ML-PBEsol gives Fe3OsSi4 (P3) an estimated band gap of 0.00 eV. ML-r2SCAN+D4 gives Cu2CoSiS4 (I-42m, no. 121) an estimated band gap of 0.75 eV. ML-r2SCAN predicts that CaLa$_6$Y$_3$Si$_8$ (C2/m) has a bulk modulus K of 65 GPa. ML-r2SCAN+rVV10 with HSE06 band edges gives Pnma TiSi(210) on Pmn21 Cu2CdSiS4(010), fit 3 (remark: this method failed a lab check) an n-type Schottky barrier of 1.01 eV.